Estimated by a model fitted to DFT

When the +1 state of the interstitial Ti atom in bixbyite Y2O3 is calculated with ML-predicted r2SCAN, the hopping barrier for long-range diffusion is 1.97 eV.

When Sb on Ga's site next to interstitial Be in wurtzite GaN in P63mc is calculated with surrogate HSE06, the binding energy (positive if they attract) (Fermi level at the valence band's top) is -1.9 eV.

We ran estimated HSE06 on Al on Ga's site next to interstitial F in β-Ga2O3 and found that its neutral binding energy is 0.12 eV.

When a single Zr atom replacing Ge next to Si on the Ge sublattice in quartz-type GeO2 is calculated with estimated HSE06, the binding energy when E_F lies at mid-gap is 0.06 eV.

When the Zr_Ga-H_i complex in zinc-blende GaAs is calculated with ML-HSE06 (remark: shallow levels aren't counted), the ε(+2/0) − E_V is 0.39 eV.

We ran estimated r2SCAN on As_Si bound to a nearest-neighbour Si vacancy with charge +1 in Si in Fd-3m (diamond-cubic) and found that its migration barrier is 1.07 eV.

When interstitial Na in the first coordination shell of Li substituting for Si in α-quartz SiO2 is calculated with estimated HSE06, the binding energy with pair and constituents neutral is 7.51 eV.

When the Fe_Sc–V_Sc complex [-4] in Sc2O3 in Ia-3 (bixbyite) is calculated with ML-r2SCAN, the activation energy for migration is 2.22 eV.